Estimated by a model fitted to DFT

| Formula | Symmetry | Case | Theory | Stabilization energy of the pair in Cl_O(0) + Hf_Zr(0) → Cl_O–Hf_Zr(0) [eV] |
|---|---|---|---|---|
| monoclinic ZrO2 | P21/c | single Cl atom replacing O adjacent to a single Hf atom replacing Zr | surrogate HSE06 | 0.09 |